{"compound": "1L-GaS in contact with ZrSiTe", "method": "ML-r2SCAN+rVV10", "unrelaxed work of separation W_sep [J m⁻²]": 0.24}
{"compound": "1L-SnSe2 in contact with Co(0001)", "method": "ML-r2SCAN+rVV10", "unrelaxed work of separation W_sep [J m⁻²]": 3.30}
{"compound": "1L-HfS2 in contact with Tl(0001)", "method": "ML-r2SCAN+rVV10", "unrelaxed work of separation W_sep [J m⁻²]": 0.56}
{"compound": "1L-Bi2Te3 in contact with As(01-12)", "method": "ML-r2SCAN+rVV10", "unrelaxed work of separation W_sep [J m⁻²]": 0.33}